However they are worded, all statements below give machine-learned estimates of the named method's results, not calculations or measurements. Some random noise has been added.

The table lists the estimated r2SCAN best-site segregation energy for substitutional Sn on the Si site at the junction of amorphous Al0.9Mg0.1O1.45 and SiGe(001) (remark: an idealized interface; a learned potential made the glass) as -0.1 eV.
For substitutional Sb sitting between the MoSi2 film and the Ge(001) surface (remark: an idealized interface), we find the estimated r2SCAN segregation energy (negative when the best interface site is more stable than a site inside the semiconductor) to be -1.3 eV.
At the estimated HSE06 level, the binding energy (cost of moving the two defects far apart, all species neutral) for the Sn_Zr substitutional defect as a nearest neighbour of Ba substituting for Si in zircon, ZrSiO4 is 0.4 eV.
Within the estimated HSE06 approximation, the complex binding energy (sum of the two neutral formation energies minus that of the neutral pair) for an extra Fe atom between lattice sites directly beside interstitial Li in SnO (P4/nmm) takes the value about 0.36 eV.
Q: What is the estimated HSE06 neutral-interstitial binding energy for a vacancy whose nearest neighbours include two Be in silicon after capturing the Au interstitial? A: 4.9 eV.
Using estimated r2SCAN+rVV10, we find that the relaxed separation work for TiN(001) in contact with TaN(001) (rock salt structure) across an interface containing Si at a dose of 7.8e14 cm^-2 (remark: this method has passed no lab check, and failed one on pairs that react) is about 2.21 J/m2.
As for an overlayer of Au(001) on SnO2(100) (rutile structure) with Cr at a dose of 2.2e14 cm^-2 at the buried interface (remark: this method failed a lab check: a work of adhesion's change between two substrates), the relaxed work of adhesion with estimated r2SCAN+rVV10 comes out at 1.0 J/m2.
In estimated r2SCAN, the best-site segregation energy associated with LaGe on Si(111) with a single Al atom replacing Si at the interface (remark: an idealized interface) is about -0.8 eV.
Checked the estimated HSE06 defect-pair binding energy (all species neutral, positive for attraction) for Ba occupying one Si site in the first coordination shell of a single P atom replacing Si in Si (Fd-3m) and got 2.16 eV.
The value we adopt for the estimated r2SCAN work of separation (relaxed separated slabs minus the joined interface, per unit area, with the impurity on its preferred side) of Ta(110)/Fe2P-type Pd2Si(10-11) with 7.0 P atoms per square nanometre between film and substrate (remark: not checked against measurements) is about 1.7 J/m2.
This section concerns the Ti_i defect in the first coordination shell of a single Cu interstitial in Ge (Fd-3m), whose complex binding energy (sum of the two neutral formation energies minus that of the neutral pair) in estimated HSE06 is about 1.1 eV.
We report the estimated HSE06 defect-pair binding energy (all species neutral, positive for attraction) for the first-neighbour pair formed by Y substituting for Si and a vacancy left by a missing Si atom in SiC (P63mc) as 0.9 eV.
